These notes report only estimates from a machine-learned model of what the named methods would give, not calculations or measurements. Some random noise has been added.

Checked the ML-HSE06 defect-pair binding energy (all species neutral, positive for attraction) for the Be-on-Si substitution as a nearest neighbour of a single Re atom replacing Si in Si and got 0.3 eV.
In the ML-HSE06 description of a pair of adjacent defects in germanium comprising a single C interstitial and the N interstitial, the neutral complex binding energy is 2.6 eV.
If you need the neutral-pair binding energy (positive when the pair is more stable than its separate neutral parts) for the nearest-neighbour configuration of an interstitial Sc atom and Ru at a site normally held by Ge in SiGe, ordered as zinc blende (the real alloy is random), ML-HSE06 gives 1.8 eV.
Density functional theory with ML-HSE06 puts the neutral binding energy (referenced to the two isolated neutral defects, positive if pairing is favoured) for a complex of Nb on the Ge sublattice and the Cu-on-Si substitution at nearest-neighbour separation in SiGe, ordered as zinc blende (the real alloy is random) at about 2.13 eV.
The impurity-modified work of separation obtained with ML-r2SCAN+rVV10 for the Cd(0001)-on-zinc blende-type SiC(110) interface carrying 8.1 atoms of H per square nanometre (remark: this method failed its lab check) is 0.7 J/m².
The short answer is that the ML-r2SCAN+rVV10 work of separation after relaxation for zircon-type HfSiO4(101) coated with Nb(110), with Mg at an areal density of 10.9 nm^-2 at the boundary (remark: this method failed a lab check: a work of adhesion's change between two substrates) is 1.4 J/m².
Note on monolayer MoS2 with a single P atom replacing Mo sitting right next to a single Sc atom replacing Mo (remark: all defects neutral): defect-defect binding energy with ML-HSE06 is 1.26 eV.
For a system consisting of Ir(111) on rock salt-type VN(001) with 9.8e14 atoms/cm² of Mn where the two meet (remark: not checked against measurements), the ML-r2SCAN relaxed adhesion energy (work per area to split the interface, minimized over which surface keeps the impurity) is about 3.4 J/m2.
We report the ML-HSE06 binding energy (neutral pair relative to its separate neutral parts, positive if bound) for the Cu-on-Ge substitution adjacent to the Co interstitial in germanium as about 1.4 eV.
According to ML-HSE06, the pair binding strength (energy by which the neutral pair lies below its separate neutral constituents) for the nearest-neighbour configuration of an extra Pt atom between lattice sites and an interstitial Fe atom in α-quartz SiO2 equals 2.0 eV.
Property: impurity-modified work of separation; system: Co(0001) in contact with fluorite-type CeO2(111) across an interface containing 3.9 atoms of O per square nanometre (remark: this method failed a lab check: a work of adhesion's change between two substrates); ML-r2SCAN+rVV10 value: 1.34 J/m2.
Entry for the first-neighbour pair formed by C at an interstitial site and W at an interstitial site in SiGe, ordered as zinc blende (the real alloy is random): ML-HSE06 pair dissociation energy (energy needed to split the neutral pair into isolated neutral defects) = about 1.4 eV.
What does ML-HSE06 give for the pair binding energy of germanium with one C atom in place of a host Ge atom sitting right next to substitutional Ag (remark: all defects neutral)? about 0.66 eV.
For reference, the ML-r2SCAN segregation energy (dopant energy at the best interface site minus that inside the semiconductor) for one Cl atom in an interstitial position at the SiGe(001) face beneath a layer of Pt3Si (cementite type) (remark: an idealized interface) is -1.5 eV.
ML-r2SCAN predicts the separation energy per unit area (after relaxation, impurity kept on the side that minimizes the energy) for an overlayer of In(101) on SrO(001) (rock salt structure) with F at a dose of 3.4e14 cm^-2 at the buried interface (remark: not checked against measurements) to be 0.58 J/m2.
